the Al$_{0.1875}$Ga$_{0.8125}$As$_{0.5625}$P$_{0.4375}$/AlP$_{0.8125}$As$_{0.1875}$ heterojunction, strained to InP (001) was studied in ML-HSE06 + spin-orbit coupling (remark: this method failed a lab check), where its VBO (Al$_{0.1875}$Ga$_{0.8125}$As$_{0.5625}$P$_{0.4375}$ relative to AlAs$_{0.1875}$P$_{0.8125}$) equals 0.54 eV.
Within ML-HSE06 + spin-orbit coupling, the GaSb/GaAs heterojunction, strained to In$_{0.875}$Al$_{0.125}$As (001) (remark: this method failed a lab check) is found to have a VBO (GaSb relative to GaAs) of 0.37 eV.
Within ML-HSE06 + spin-orbit coupling, the Ge$_{0.4375}$Si$_{0.5625}$/Ge heterojunction, strained to Si$_{0.75}$Ge$_{0.25}$ (110) (remark: this method failed a lab check) is found to have a VBO (Si$_{0.5625}$Ge$_{0.4375}$ relative to Ge) of -0.61 eV.
Within ML-HSE06 + spin-orbit coupling, InAs0.5625P0.4375/Cd0.625Mg0.375S on InP(001) (remark: this method failed a lab check) is found to have a VBO (InAs$_{0.5625}$P$_{0.4375}$ relative to Cd$_{0.625}$Mg$_{0.375}$S) of 1.54 eV.
Within ML-HSE06 + spin-orbit coupling, the Ga$_{0.75}$Al$_{0.25}$P/Ga$_{0.6875}$Al$_{0.3125}$P heterojunction, strained to InP (001) (remark: this method failed a lab check) is found to have a VBO (Al$_{0.25}$Ga$_{0.75}$P relative to Al$_{0.3125}$Ga$_{0.6875}$P) of 0.04 eV.
InAs0.375P0.625/GaAs0.5Sb0.5 on InAs(001) was studied in ML-HSE06 + spin-orbit coupling (remark: this method failed a lab check), where its VBO (InAs$_{0.375}$P$_{0.625}$ relative to GaAs$_{0.5}$Sb$_{0.5}$) equals -0.59 eV.
the In$_{0.5}$Ga$_{0.5}$As$_{0.9375}$Sb$_{0.0625}$/Al$_{0.5625}$Ga$_{0.4375}$As$_{0.6875}$P$_{0.3125}$ heterojunction, strained to GaAs (001) was studied in ML-HSE06 + spin-orbit coupling (remark: this method failed a lab check), where its VBO (In$_{0.5}$Ga$_{0.5}$As$_{0.9375}$Sb$_{0.0625}$ relative to Al$_{0.5625}$Ga$_{0.4375}$As$_{0.6875}$P$_{0.3125}$) equals 0.71 eV.
Within ML-HSE06 + spin-orbit coupling, the In$_{0.3125}$Al$_{0.3125}$Ga$_{0.375}$Sb/AlAs heterojunction, strained to Si$_{0.375}$Ge$_{0.625}$ (001) (remark: this method failed a lab check) is found to have a VBO (In$_{0.3125}$Al$_{0.3125}$Ga$_{0.375}$Sb relative to AlAs) of 1.72 eV.
Within ML-HSE06 + spin-orbit coupling, the Al$_{0.75}$In$_{0.25}$As/ZnTe$_{0.4375}$S$_{0.5625}$ heterojunction, strained to GaAs (001) (remark: this method failed a lab check) is found to have a VBO (In$_{0.25}$Al$_{0.75}$As relative to ZnS$_{0.5625}$Te$_{0.4375}$) of 0.22 eV.
the Ga$_{0.125}$Al$_{0.875}$As/GaSb$_{0.375}$As$_{0.625}$ heterojunction, strained to In$_{0.375}$Ga$_{0.625}$P (001) was studied in ML-HSE06 + spin-orbit coupling (remark: this method failed a lab check), where its VBO (Al$_{0.875}$Ga$_{0.125}$As relative to GaAs$_{0.625}$Sb$_{0.375}$) equals -1.09 eV.
Within ML-HSE06 + spin-orbit coupling, the AlSb$_{0.125}$As$_{0.875}$/InP$_{0.625}$As$_{0.375}$ heterojunction, strained to InP (001) (remark: this method failed a lab check) is found to have a VBO (AlAs$_{0.875}$Sb$_{0.125}$ relative to InAs$_{0.375}$P$_{0.625}$) of -0.03 eV.
Within ML-HSE06 + spin-orbit coupling, Si0.03125Ge0.96875/Si0.96875Sn0.03125 on Si0.5Ge0.5(001) (remark: this method failed a lab check) is found to have a VBO (Si$_{0.03125}$Ge$_{0.96875}$ relative to Si$_{0.96875}$Sn$_{0.03125}$) of 0.71 eV.
the In$_{0.4375}$Ga$_{0.5625}$As$_{0.9375}$Sb$_{0.0625}$/In$_{0.375}$Ga$_{0.625}$P$_{0.9375}$Sb$_{0.0625}$ heterojunction, strained to ZnSe$_{0.5625}$Te$_{0.4375}$ (001) was studied in ML-HSE06 + spin-orbit coupling (remark: this method failed a lab check), where its VBO (In$_{0.4375}$Ga$_{0.5625}$As$_{0.9375}$Sb$_{0.0625}$ relative to In$_{0.375}$Ga$_{0.625}$P$_{0.9375}$Sb$_{0.0625}$) equals 0.24 eV.
the Ga$_{0.75}$In$_{0.25}$Sb/AlSb$_{0.6875}$As$_{0.3125}$ heterojunction, strained to In$_{0.5}$Al$_{0.5}$Sb (110) was studied in ML-HSE06 + spin-orbit coupling (remark: this method failed a lab check), where its VBO (In$_{0.25}$Ga$_{0.75}$Sb relative to AlAs$_{0.3125}$Sb$_{0.6875}$) equals 0.45 eV.
the In$_{0.6875}$Ga$_{0.3125}$As$_{0.75}$P$_{0.25}$/Hg$_{0.375}$Cd$_{0.625}$Se$_{0.5625}$Te$_{0.4375}$ heterojunction, strained to CdTe (001) was studied in ML-HSE06 + spin-orbit coupling (remark: this method failed a lab check), where its VBO (In$_{0.6875}$Ga$_{0.3125}$As$_{0.75}$P$_{0.25}$ relative to Hg$_{0.375}$Cd$_{0.625}$Se$_{0.5625}$Te$_{0.4375}$) equals 0.34 eV.
Within ML-HSE06 + spin-orbit coupling, the Ga$_{0.9375}$Al$_{0.0625}$As/Ge heterojunction, strained to InAs (001) (remark: this method failed a lab check) is found to have a VBO (Al$_{0.0625}$Ga$_{0.9375}$As relative to Ge) of -0.46 eV.
the GaSb$_{0.125}$As$_{0.875}$/Ga$_{0.375}$In$_{0.625}$As heterojunction, strained to GaSb (110) was studied in ML-HSE06 + spin-orbit coupling (remark: this method failed a lab check), where its VBO (GaAs$_{0.875}$Sb$_{0.125}$ relative to In$_{0.625}$Ga$_{0.375}$As) equals 0.25 eV.
Al0.25Ga0.75As0.5P0.5/GaP0.5Sb0.5 on GaAs(001) was studied in ML-HSE06 + spin-orbit coupling (remark: this method failed a lab check), where its VBO (Al$_{0.25}$Ga$_{0.75}$As$_{0.5}$P$_{0.5}$ relative to GaP$_{0.5}$Sb$_{0.5}$) equals -0.71 eV.
Within ML-HSE06 + spin-orbit coupling, the InSb$_{0.125}$As$_{0.875}$/Ga$_{0.4375}$In$_{0.5625}$As heterojunction, strained to GaAs (001) (remark: this method failed a lab check) is found to have a VBO (InAs$_{0.875}$Sb$_{0.125}$ relative to In$_{0.5625}$Ga$_{0.4375}$As) of 0.35 eV.
Within ML-HSE06 + spin-orbit coupling, the Ga$_{0.625}$In$_{0.375}$Sb/AlSb heterojunction, strained to In$_{0.25}$Al$_{0.75}$Sb (001) (remark: this method failed a lab check) is found to have a VBO (In$_{0.375}$Ga$_{0.625}$Sb relative to AlSb) of 0.43 eV.
the Ga$_{0.4375}$In$_{0.5625}$P/GaP heterojunction, strained to GaAs (001) was studied in ML-HSE06 + spin-orbit coupling (remark: this method failed a lab check), where its VBO (In$_{0.5625}$Ga$_{0.4375}$P relative to GaP) equals -0.16 eV.
the Ga$_{0.5}$Al$_{0.5}$N/In$_{0.25}$Al$_{0.5625}$Ga$_{0.1875}$N heterojunction, strained to GaN (0001) was studied in ML-HSE06 + spin-orbit coupling (remark: this method failed a lab check), where its VBO (Al$_{0.5}$Ga$_{0.5}$N relative to In$_{0.25}$Al$_{0.5625}$Ga$_{0.1875}$N) equals -0.24 eV.
the Al$_{0.25}$In$_{0.75}$P/Hg$_{0.625}$Cd$_{0.375}$S$_{0.875}$Te$_{0.125}$ heterojunction, strained to InP (110) was studied in ML-HSE06 + spin-orbit coupling (remark: this method failed a lab check), where its VBO (In$_{0.75}$Al$_{0.25}$P relative to Hg$_{0.625}$Cd$_{0.375}$S$_{0.875}$Te$_{0.125}$) equals 0.00 eV.
Within ML-HSE06 + spin-orbit coupling, the InSb$_{0.125}$As$_{0.875}$/Hg$_{0.4375}$Zn$_{0.25}$Mg$_{0.3125}$Se heterojunction, strained to GaSb (001) (remark: this method failed a lab check) is found to have a VBO (InAs$_{0.875}$Sb$_{0.125}$ relative to Hg$_{0.4375}$Zn$_{0.25}$Mg$_{0.3125}$Se) of 0.74 eV.
Within ML-HSE06 + spin-orbit coupling, the Zn$_{0.625}$Mg$_{0.375}$S$_{0.125}$Se$_{0.875}$/In$_{0.125}$Al$_{0.4375}$Ga$_{0.4375}$As heterojunction, strained to GaAs (001) (remark: this method failed a lab check) is found to have a VBO (Zn$_{0.625}$Mg$_{0.375}$S$_{0.125}$Se$_{0.875}$ relative to In$_{0.125}$Al$_{0.4375}$Ga$_{0.4375}$As) of -1.14 eV.
Within ML-HSE06 + spin-orbit coupling, InAs/AlAs0.0625Sb0.9375 on InP(001) (remark: this method failed a lab check) is found to have a VBO (InAs relative to AlAs$_{0.0625}$Sb$_{0.9375}$) of -0.28 eV.
Within ML-HSE06 + spin-orbit coupling, Si0.125Ge0.875/ZnS0.3125Se0.5Te0.1875 on Ge(110) (remark: this method failed a lab check) is found to have a VBO (Si$_{0.125}$Ge$_{0.875}$ relative to ZnS$_{0.3125}$Se$_{0.5}$Te$_{0.1875}$) of 1.29 eV.
In0.125Ga0.875As/In0.4375Al0.4375Ga0.125As on InP(001) was studied in ML-HSE06 + spin-orbit coupling (remark: this method failed a lab check), where its VBO (In$_{0.125}$Ga$_{0.875}$As relative to In$_{0.4375}$Al$_{0.4375}$Ga$_{0.125}$As) equals 0.36 eV.
the ZnSe$_{0.25}$S$_{0.75}$/Ga$_{0.0625}$Al$_{0.9375}$P heterojunction, strained to Al$_{0.75}$Ga$_{0.25}$P (001) was studied in ML-HSE06 + spin-orbit coupling (remark: this method failed a lab check), where its VBO (ZnS$_{0.75}$Se$_{0.25}$ relative to Al$_{0.9375}$Ga$_{0.0625}$P) equals -0.36 eV.
the AlAs$_{0.25}$P$_{0.4375}$Sb$_{0.3125}$/Ga$_{0.875}$Al$_{0.125}$As heterojunction, strained to GaAs (110) was studied in ML-HSE06 + spin-orbit coupling (remark: this method failed a lab check), where its VBO (AlAs$_{0.25}$P$_{0.4375}$Sb$_{0.3125}$ relative to Al$_{0.125}$Ga$_{0.875}$As) equals -0.07 eV.
the In$_{0.0625}$Ga$_{0.9375}$As$_{0.125}$P$_{0.875}$/Ga$_{0.375}$In$_{0.625}$P heterojunction, strained to InP (001) was studied in ML-HSE06 + spin-orbit coupling (remark: this method failed a lab check), where its VBO (In$_{0.0625}$Ga$_{0.9375}$As$_{0.125}$P$_{0.875}$ relative to In$_{0.625}$Ga$_{0.375}$P) equals 0.28 eV.
the ZnTe$_{0.1875}$Se$_{0.8125}$/Zn$_{0.5625}$Cd$_{0.3125}$Mg$_{0.125}$Se heterojunction, strained to InP (001) was studied in ML-HSE06 + spin-orbit coupling (remark: this method failed a lab check), where its VBO (ZnSe$_{0.8125}$Te$_{0.1875}$ relative to Zn$_{0.5625}$Cd$_{0.3125}$Mg$_{0.125}$Se) equals 0.42 eV.